{"formula": "(100) HfTa3C4 surface", "sg": "Pm-3m", "xc": "ML-r2SCAN", "r2SCAN-calculated hydrogen adsorption energy ΔE_H [eV]": -0.04}
{"formula": "(010) ScIrAl2 surface", "sg": "Cmcm", "xc": "ML-RPBE", "E_ads(N) from RPBE [eV]": -1.31}
{"formula": "Mo3Si", "sg": "Fddd", "case": "(010) surface", "xc": "ML-RPBE", "RPBE-calculated adsorption energy E_ads for OH [eV]": -0.96}
{"formula": "RuO2", "sg": "P42/mnm", "case": "(201) surface", "xc": "ML-RPBE", "E_ads(O) from RPBE [eV]": 1.50}
{"formula": "(111) MoTaBe4 surface", "sg": "F-43m", "xc": "ML-RPBE", "E_ads(H) from RPBE [eV]": -0.80}
{"formula": "(111) Zn4Cu16Pt3Au9 surface", "sg": "F-43m", "xc": "ML-RPBE", "E_ads(O) from RPBE [eV]": 1.24}
{"formula": "(0001) CoAu2O5 surface", "sg": "P312", "xc": "an ML model of the study of adsorption in HSE06+D4 (starting from r2SCAN+rVV10's structures)", "adsorption energy ΔE_O calculated with HSE06+D4 [eV]": 3.46}
{"formula": "SrGa2TiN4", "sg": "P3121", "case": "(01-12) surface", "xc": "an ML model of the study of adsorption in HSE06 (starting from r2SCAN+rVV10's structures)", "HSE06 ΔE_ads(H) [eV]": -1.06}
{"formula": "(110) Co3Nb surface", "sg": "Fm-3m", "xc": "ML-RPBE", "E_ads(O) from RPBE [eV]": -1.32}
{"formula": "Y3Pd4Ga7", "sg": "Immm", "case": "(123) surface", "xc": "ML-RPBE", "E_ads(H) from RPBE [eV]": -0.22}
{"formula": "(101) Ga3Ge surface", "sg": "I4/mcm", "xc": "ML-RPBE", "RPBE-calculated adsorption energy E_ads for NH2 [eV]": 0.16}
{"formula": "(131) KSc3Co7Si17 surface", "sg": "Cmmm", "xc": "ML-r2SCAN", "r2SCAN-calculated hydrogen adsorption energy ΔE_H [eV]": -0.59}
{"formula": "(10-11) Cu2ZnGe2 surface", "sg": "P-3m1", "xc": "ML-RPBE", "E_ads(H) from RPBE [eV]": 0.24}
{"formula": "Os3NiSi", "sg": "P213", "case": "(100) surface", "xc": "ML-RPBE", "E_ads(O) from RPBE [eV]": -0.25}
{"formula": "Ni2Ge (dinickel germanide)", "sg": "P-62m", "case": "(30-31) slab", "xc": "ML-RPBE", "E_ads(O) from RPBE [eV]": 0.57}
{"formula": "Ca2Pr2Pd15", "sg": "R-3m", "case": "(0001) surface", "xc": "ML-RPBE", "RPBE-calculated adsorption energy E_ads for CO [eV]": -1.75}
{"formula": "(0001) V2SnC surface", "sg": "P63/mmc", "xc": "ML-r2SCAN", "r2SCAN-calculated hydrogen adsorption energy ΔE_H [eV]": -1.22}
{"formula": "Ti10CrBi4Sb", "sg": "I422", "case": "(101) surface", "xc": "ML-RPBE", "RPBE-calculated adsorption energy E_ads for OH [eV]": -2.04}
{"formula": "(001) Hf4RhCu surface", "sg": "P4/mmm", "xc": "ML-r2SCAN", "r2SCAN-calculated oxygen adsorption energy ΔE_O [eV]": -3.10}
{"formula": "(11-21) Sr2ZnBi surface", "sg": "P-62c", "xc": "an ML model of the study of adsorption in HSE06+D4 (starting from r2SCAN+rVV10's structures)", "adsorption energy ΔE_S calculated with HSE06+D4 [eV]": -2.60}
{"formula": "(20-1) Ba8InGa2 surface", "sg": "C2/m", "xc": "ML-RPBE", "E_ads(O) from RPBE [eV]": -2.17}
{"formula": "(10-10) Rh2ZnBi surface", "sg": "P-6m2", "xc": "ML-r2SCAN", "OOH adsorption energy (r2SCAN) [eV]": 3.55}
{"formula": "(102) LaCuFe6 surface", "sg": "P4/mmm", "xc": "ML-r2SCAN", "r2SCAN-calculated oxygen adsorption energy ΔE_O [eV]": -2.10}
{"formula": "(100) Ti3InC surface", "sg": "Pm-3m", "xc": "an ML model of the study of adsorption in HSE06+D4 (starting from r2SCAN's structures)", "adsorption energy ΔE_H calculated with HSE06+D4 [eV]": -1.06}
{"formula": "Fe3P", "sg": "Cmcm", "case": "(010) surface", "xc": "ML-RPBE", "E_ads(H) from RPBE [eV]": -0.30}
{"formula": "(021) ScMg4NbRh4 surface", "sg": "Cmmm", "xc": "ML-RPBE", "E_ads(N) from RPBE [eV]": -0.89}
{"formula": "(011) NiZnTe surface", "sg": "P21/c", "xc": "ML-RPBE", "RPBE-calculated adsorption energy E_ads for CH3 [eV]": 1.08}
{"formula": "(01-12) Cs3HfTi2SbTe3As2 surface", "sg": "R3m", "xc": "ML-RPBE", "E_ads(H) from RPBE [eV]": -0.04}
{"formula": "BaMgIrAl2", "sg": "P4/mmm", "case": "(001) surface", "xc": "ML-RPBE", "E_ads(C) from RPBE [eV]": 2.71}
{"formula": "(010) BiInFe2O6 surface", "sg": "Pmc21", "xc": "an ML model of the study of adsorption in HSE06 (starting from r2SCAN's structures)", "OH adsorption energy (HSE06) [eV]": 1.09}
{"formula": "(001) ZrPdP surface", "sg": "Pnma", "xc": "an ML model of the study of adsorption in HSE06+D4 (starting from r2SCAN's structures)", "E_ads of CO (HSE06+D4) [eV]": -1.72}
{"formula": "WGe", "sg": "P4/nmm", "case": "(001) surface", "xc": "ML-RPBE", "E_ads(H) from RPBE [eV]": -0.11}